Predictions of a model fitted to DFT for real and hypothetical materials (not simulated directly)

When ZnNaHP2O7 (P-1) (evaluated at temperature T = 300 K) is calculated with ML-r2SCAN, the phonon frequency below which 90% of the heat is carried is 241 cm⁻¹.
When CaLa4Sb4Te (I4/mmm) is calculated with ML-r2SCAN, the magnetic moment per atom is 0.000 μB/atom.